Estimates, from a fitted model

Columns: ML-estimated volume per atom [Å³ per atom]; ML-estimated thermal conductivity [W/(m K)]
SrH6Cl2O11 10.72 1.12
MnEuC2 13.28 8.4
NaCeS2H2CO7 12.42 1.75
hexagonal YbB2Ir3 [P6/mmm, #191] 12.89 14.9
monoclinic Pb2NbYO6 [C2/c, #15] 14.52 1.23
monoclinic CdKBAs2O8 [C2/c, #15] 13.69 1.89
monoclinic Cs0.8Rb0.2Sb2F7 [C2/c, #15] 18.49 0.76
SrSc2O4 12.64 4.48
Nd8TlTi5 27.4 1.47
AuC12O5 14.85 4.87
GaMg3Na3CaF14 12.08 2.32
orthorhombic PbCuYb [Pnma, #62] 22.9 14.6
NiRb3I5 42.8 0.59
MnCeS3 20.7 1.55
RhWHo 18.28 17.5
CuYAsO 15.67 5.1